Note: every value here is a machine-learned estimate of the named method's result; none was calculated or measured. Some random noise has been added.

For Au(111) bonded to Co-terminated FeSi-structured CoSi(111) with 1.1e15 atoms/cm² of N in between (remark: not checked against measurements), the relaxed work of adhesion at the estimated DFT (r2SCAN) level of theory is 0.7 J m⁻².
Going by estimated hybrid DFT (HSE06), the binding energy Eb for neutral defects (isolated defects minus complex) for a pair made of Cu on the In site and Sb on the As site in CuAu-type InGaAs2 (an ordered alloy) should be 0.7 eV.
The table lists the estimated DFT (r2SCAN) work of separation after relaxation for Sn(100) deposited over N at 0.33 monolayer coverage on rock salt-structured HfC(001) (remark: not checked against measurements) as 1.2 J m⁻².
Checked the estimated hybrid DFT (HSE06) association energy (neutral pair from neutral constituents, positive means attraction) for interstitial Ni next to interstitial S in rhombohedral LaAlO3 (R-3c) and got 3.4 eV.
We consider a defect pair of a Cd-on-Hf substitution and a Bi-on-O substitution in HfO₂ (hafnium oxide) (Pca2₁), for which the estimated hybrid DFT (HSE06) binding energy (positive if they attract) (between neutral defects) is 3.9 eV.
For the Re(0001)/tugarinovite-structured MoO₂(010) junction incorporating 3.7 atoms of H per square nanometre (remark: not checked against measurements), the estimated DFT (r2SCAN) impurity-modified work of separation is about 1.6 J m⁻².
We consider the Al_Si substitutional defect at an interface site in the RhO₂ (relaxed from COD 1538934)/Si(110) stack (remark: an idealized interface), for which the estimated DFT (r2SCAN) interface segregation energy (referenced to the dopant inside the semiconductor, negative if the best interface site attracts it) is -0.9 eV.
Estimated hybrid DFT (HSE06) binding energy (positive if they attract) (between neutral defects) for the C_O–W_i pair in rutile stannic oxide: 4.54 eV.
As for an interface between a-La₀.₈Si₀.₂O₁.₆ and Si(100) containing a single C atom replacing Si (remark: an idealized interface; a learned potential made the glass), the dopant segregation energy (best interface site relative to the semiconductor interior, negative if the interface is preferred) with estimated DFT (r2SCAN) comes out at -0.5 eV.
Property: complex binding energy for neutral pair from neutral constituents (energy cost of separating the pair); system: a pair made of a substitutional Al impurity at the Ge site and a substitutional Na impurity at the Ge site in rutile germanium dioxide (P4_2/mnm, No. 136); estimated hybrid DFT (HSE06) value: 0.0 eV.
Estimated DFT (r2SCAN) | substitutional Zn on the Si site at an interface site in the a-Hf₀.₇Ga₀.₃O₁.₈₅/SiGe₃(001) stack (remark: an idealized interface; a learned potential made the glass) | segregation energy (dopant energy at the best interface site minus that inside the semiconductor) | 0.1 eV
When the Te-on-Ge substitution located at the Ge(100)/Sn boundary (remark: an idealized interface) is treated with estimated DFT (r2SCAN), the best-site segregation energy is -1.8 eV.
With estimated DFT (r2SCAN), the bulk-to-interface transfer energy (dopant energy at the best interface site minus that in the semiconductor) for P on a host lattice site at the Si(110) face beneath a layer of Zr₃Cu₄Si₂ (remark: an idealized interface) is -0.9 eV.
This section concerns Cl at a substitutional site adjacent to the Hf interstitial in diamond-cubic germanium (#227), whose binding energy (positive if they attract) (between neutral defects) in estimated hybrid DFT (HSE06) is 2.87 eV.
